Sr₂P₂S₆ [P2₁/c], nitrogen atom occupying a sulfur lattice site / ML-r²SCAN with HSE06 band edges (remark: further charges may be stable) / (+/0) thermodynamic transition level above the valence band edge 0.80 eV
scheelite-type SmVO₄, vanadium vacancy / ML-r²SCAN with HSE06 band edges (remark: further charges may be stable; 4f levels left out) / (+/0) thermodynamic transition level above the valence band edge 2.19 eV
MgSnO3 [I4/mcm], interstitial Mg / ML-r²SCAN with HSE06 band edges (remark: further charges may be stable) / (+/0) thermodynamic transition level above the valence band edge 3.46 eV
LaNbO4 [C2/c], interstitial Nb / ML-DD-RSH-CAM (remark: further charges may be stable) / (+/0) thermodynamic transition level above the valence band edge 4.89 eV
ErMoO₄Cl [C2/m], hafnium atom occupying an erbium lattice site / ML-r²SCAN with HSE06 band edges (remark: further charges may be stable; 4f levels left out) / (+/0) thermodynamic transition level above the valence band edge 2.66 eV
Ag₂CdGeTe₃Se [Cm], indium atom occupying a cadmium lattice site / ML-r²SCAN+rVV10 with HSE06 band edges (remark: further charges may be stable) / (+/0) thermodynamic transition level above the valence band edge 0.62 eV
krieselite (Al₂GeO₄F₂), neodymium atom occupying a germanium lattice site / ML-r²SCAN with HSE06 band edges (remark: further charges may be stable; 4f levels left out) / (+/0) thermodynamic transition level above the valence band edge 1.10 eV
ordered CuIn₀.₅Al₀.₅S₂ [I4̄2m], silicon atom occupying an aluminum lattice site / ML-hybrid DFT (HSE06) (remark: further charges may be stable) / (+/0) thermodynamic transition level above the valence band edge 1.73 eV
BaSnTeO6 [P312], Br on O's site / ML-DD-RSH-CAM (remark: further charges may be stable) / (+/0) thermodynamic transition level above the valence band edge 5.35 eV
BiOCl [P4/nmm], nitrogen atom occupying an oxygen lattice site / ML-hybrid DFT (HSE06) (remark: further charges may be stable) / (+/0) thermodynamic transition level above the valence band edge 1.01 eV
KAuSe [Cmcm], arsenic atom occupying a selenium lattice site / ML-r²SCAN+rVV10 with HSE06 band edges (remark: further charges may be stable) / (+/0) thermodynamic transition level above the valence band edge 0.13 eV
ordered InAs₀.₇₅P₀.₂₅ [P4̄3m], hydrogen interstitial defect / ML-r²SCAN+rVV10 with HSE06 band edges (remark: further charges may be stable) / (+/0) thermodynamic transition level above the valence band edge 0.65 eV